{"formula": "Lu2SnO4", "sg": "Pbam", "xc": "ML-PBE0", "ion-clamped dielectric constant": 4.68}
{"formula": "K in the Ni matrix (T = 650 K)", "xc": "ML-r2SCAN", "free energy of solute segregation to grain boundaries [eV]": -2.00}